{"compound": "InNaSb4", "space_group": "Pnma", "system": "Na-site Nd (Nd_Na)", "method": "ML-hybrid DFT (HSE06)", "remark": "further charges may be stable; 4f levels left out", "E(0/+1) - E_VBM [eV]": 0.67}